Estimated by a model fitted to DFT

Al(111)/baddeleyite-type ZrO2(111) | ML-estimated r2SCAN+rVV10 (remark: this method failed a lab check: a work of adhesion's change between two substrates) | work of separation 1.15 J/m²
Fm-3m AgBr(111) on R-3m NaErS2(0001) | ML-estimated r2SCAN+rVV10 | work of separation 1.1 J/m²